Predictions of a model fitted to DFT for real and hypothetical materials (not simulated directly).

Calculations on Rh3NbV2 in Pmma, No. 51 with ML-DFT-r2SCAN yield a modulus of elasticity in shear of 94 GPa.
With ML-DFT-r2SCAN, we obtain for the (1-32) surface of SrMg4Zn3Te8 in P1 a valence band maximum below the vacuum level of 5.6 eV.
Calculations on Zr16.6La15.5Sr5.7O62.2 glass with ML-r2SCAN+rVV10 (remark: a learned potential made the glass) yield a material density of 5.6 g/cc.
With ML-DD-RSH-CAM, we obtain for cadmium at the silver position in RhAgO2 in R-3m, No. 166 (remark: further charges may be stable) a (+/0) CTL above the VBM of 2.1 eV.
Calculations on RbLiTeBr6 in P312 with ML-DFT-HSE06 yield a predicted E_gap of 3.3 eV.
With ML-DFT-r2SCAN, we obtain for BeSc2C2 in P3_1, No. 144 a plasma frequency of 1.4 eV.
With ML-r2SCAN+rVV10, we obtain for Ba2Al4B2S11 in Fmm2 a conduction-band effective mass of 0.9 m_e.
With ML-DFT-r2SCAN, we obtain for Ni4YGe2 in P4_2/mnm, No. 136 a modulus of elasticity in shear of 64 GPa.
Calculations on Ca3Si5B6Se21 in P1, No. 1 with ML-r2SCAN and r2SCAN+rVV10 yield a static relative permittivity of 10.
With ML-DFT-r2SCAN, we obtain for Ta25.9Zr1.4Nb1.4O71.2 glass (remark: a learned potential made the glass) a static relative permittivity of 20.
With ML-DFT-r2SCAN, we obtain for a (100)-oriented surface of Y18V6La3SrLi4 in P4/mmm, No. 123 a surface energy σ of 0.9 J/m2.
With ML-r2SCAN+rVV10, we obtain for nickel antimonide (0001) on an antimony selenide (100) substrate (remark: this method failed a lab check) a work of interfacial separation of 1.7 J/m2.